Estimates for ideal, clean interfaces

formula & method & remark & interfacial work of separation [J m-2] \\
\hline
Ca (100) [Fm-3m] on Y2Si2O7 (110) [C2/m] & ML-estimated r2SCAN+rVV10 & this method failed a lab check: work of separation & 0.9 \\
R-3m Y2C(0001) on Pnma ZrGe(110) & ML-estimated r2SCAN+rVV10 & - & 2.1 \\
Fm-3m Au(100) on P6222 NbSi2(10-10) & ML-estimated r2SCAN+rVV10 & - & 2.8 \\
CaPtO3 (010) [Cmcm] on HfS2 (0001) [P-3m1] & ML-estimated r2SCAN+rVV10 & - & 1 \\
ZrS2 (0001) [P-3m1] on Ca2Ta2O7 (100) [Fd-3m] & ML-estimated r2SCAN+rVV10 & - & 0.5 \\
Cmc21 MoP2(021) on Im-3m Ta(110) & ML-estimated r2SCAN+rVV10 & - & 4.2 \\
LaZn (110) [Pm-3m] on BaCeO3 (001) [Pnma] & ML-estimated r2SCAN+rVV10 & this method failed a lab check: work of separation & 1.7 \\
Pm-3n Mo3Ga(110) on Pm-3m CsPbBr3(110) & ML-estimated r2SCAN+rVV10 & this method failed a lab check: work of separation & 1.4 \\
Lu (0001) [P63/mmc] on NbRu (101) [P4/mmm] & ML-estimated r2SCAN+rVV10 & - & 3.8 \\
ZnSb2O6 (100) [P42/mnm] on PrOCl (001) [P4/nmm] & ML-estimated r2SCAN+rVV10 & - & 0.6 \\
MoO2 (10-1) [P21/c] on Hf2S (0001) [P63/mmc] & ML-estimated r2SCAN+rVV10 & - & 4.6 \\
YSi2 (001) [I41/amd] on Ba2PdF6 (100) [Cmce] & ML-estimated r2SCAN+rVV10 & this method failed a lab check: work of separation & 1 \\
YZn (110) [Pm-3m] on MoP2 (010) [Cmc21] & ML-estimated r2SCAN+rVV10 & - & 2.4 \\
P-4m2 HgCdTe2(001) [zincblende (100)] on Pnma YF3(010) & ML-estimated r2SCAN+rVV10 & - & 0.2 \\
Mo (110) [Im-3m] on MoTe2 (0001) [P63/mmc] & ML-estimated r2SCAN+rVV10 & this method failed a lab check: work of separation & 1.6 \\
C (100) [Fd-3m] on Sr3P4 (110) [Fdd2] & ML-estimated r2SCAN+rVV10 & - & 2.3 \\
Pm-3m VIr3(110) on I4/mmm Na2HgO2(110) & ML-estimated r2SCAN+rVV10 & this method failed a lab check: work of separation & 2.7 \\
NdHg (100) [Pm-3m] on ScPd3 (100) [Pm-3m] & ML-estimated r2SCAN+rVV10 & - & 3.4 \\
Au (100) [Fm-3m] on K2S (111) [Fm-3m] & ML-estimated r2SCAN+rVV10 & this method failed a lab check: work of separation & 0.5 \\
Ni3Sn4 (100) [C2/m] on NbGa3 (001) [I4/mmm] & ML-estimated r2SCAN+rVV10 & - & 2.7 \\
MoP (0001) [P-6m2] on MgAu (100) [Pm-3m] & ML-estimated r2SCAN+rVV10 & - & 3 \\
Hf(0001) on BeAl2O4(100) (olivine structure) & ML-estimated r2SCAN+rVV10 & this method failed a lab check: a work of adhesion's change between two substrates & 2.2 \\
TiRe (100) [Pm-3m] on Ta2AlC (0001) [P63/mmc] & ML-estimated r2SCAN+rVV10 & - & 6 \\
P42/mnm MoO2(100) on Pm-3m VIr3(100) & ML-estimated r2SCAN+rVV10 & - & 3.8 \\